Estimated by a model fitted to DFT

When P-421c Pd4Se(100) on Pm-3m LuMg(110) is calculated with estimated r2SCAN+rVV10, the ideal work of separation (W_sep) is 4.45 J m-2.

When Fm-3m PbS(110) on Fm-3m NaCl(100) is calculated with estimated r2SCAN+rVV10, the ideal work of separation (W_sep) is 0.29 J m-2.

We ran estimated r2SCAN+rVV10 on the CaZn2P2(10-11)/Cu2SiS3(010) interface and found that its ideal work of separation (W_sep) is 0.58 J m-2.

We ran estimated r2SCAN+rVV10 on the Te2O5(100)/Ag2BaGeS4(110) interface and found that its ideal work of separation (W_sep) is 0.99 J m-2.

When the TiRe(100)/BiI3(0001) interface is calculated with estimated r2SCAN+rVV10 (remark: this method failed a lab check: work of separation), the ideal work of separation (W_sep) is 1.32 J m-2.

We ran estimated r2SCAN+rVV10 on the Hf(10-10)/cubic CdSe(100) interface (remark: this method failed a lab check: work of separation) and found that its ideal work of separation (W_sep) is 2.62 J m-2.

We ran estimated r2SCAN+rVV10 on the TiGa3(101)/Zn2PN3(100) interface (remark: this method failed a lab check: work of separation) and found that its ideal work of separation (W_sep) is 1.69 J m-2.

When the Nb2AlC(0001)/Nb5B6(010) interface is calculated with estimated r2SCAN+rVV10, the ideal work of separation (W_sep) is 4.62 J m-2.

When the Ti3InN(100)/NbIr3(100) interface is calculated with estimated r2SCAN+rVV10, the ideal work of separation (W_sep) is 5.24 J m-2.

When the Ta5B6(010)/AgCu2PS4(110) interface is calculated with estimated r2SCAN+rVV10 (remark: this method failed a lab check: work of separation), the ideal work of separation (W_sep) is 1.49 J m-2.

When the NbTe4(110)/Ca4Bi2O(001) interface is calculated with estimated r2SCAN+rVV10 (remark: this method failed a lab check: work of separation), the ideal work of separation (W_sep) is 0.51 J m-2.

When the LaH2(111)/Nb3Se4(10-10) interface is calculated with estimated r2SCAN+rVV10, the ideal work of separation (W_sep) is 1.45 J m-2.

We ran estimated r2SCAN+rVV10 on P63/m Nb3S4(10-10) on Pm-3m TiRu(110) and found that its ideal work of separation (W_sep) is 2.39 J m-2.

When α-cristobalite-structured SiO2(101) covered by Nb(110) is calculated with estimated r2SCAN+rVV10 (remark: this method failed a lab check: a work of adhesion's change between two substrates), the separation work is 0.7 J m-2.

When the Al(100)/Os(10-11) interface is calculated with estimated r2SCAN+rVV10, the ideal work of separation (W_sep) is 5.06 J m-2.

When the Ba2CaWO6(112)/Ca3PN(110) interface is calculated with estimated r2SCAN+rVV10, the ideal work of separation (W_sep) is 1 J m-2.

When the NbTe2(20-1)/Pt3Si(110) interface is calculated with estimated r2SCAN+rVV10, the ideal work of separation (W_sep) is 1.2 J m-2.

When P63/mmc Ta4AlC3(0001) on P4/nmm LaSF(001) is calculated with estimated r2SCAN+rVV10 (remark: this method failed a lab check: work of separation), the ideal work of separation (W_sep) is 1.98 J m-2.

When Bi2O3(010) covered by W(110) is calculated with estimated r2SCAN+rVV10 (remark: this method failed a lab check: a work of adhesion's change between two substrates), the separation work is 1.68 J m-2.

We ran estimated r2SCAN+rVV10 on I4/mmm MoSi2(110) on R-3m YOF(01-12) (remark: this method failed a lab check: work of separation) and found that its ideal work of separation (W_sep) is 1.04 J m-2.

We ran estimated r2SCAN+rVV10 on the Na(110)/Nb3Te(110) interface and found that its ideal work of separation (W_sep) is 1.1 J m-2.

When the Ga2AsP(001) [zincblende (100)]/tetragonal BaTiO3(100) interface is calculated with estimated r2SCAN+rVV10, the ideal work of separation (W_sep) is 1.4 J m-2.

When the LiPb(10-11)/Ti5Si3(10-10) interface is calculated with estimated r2SCAN+rVV10, the ideal work of separation (W_sep) is 2.31 J m-2.

When the VIr3(111)/ZrCl2(0001) interface is calculated with estimated r2SCAN+rVV10 (remark: this method failed a lab check: work of separation), the ideal work of separation (W_sep) is 0.37 J m-2.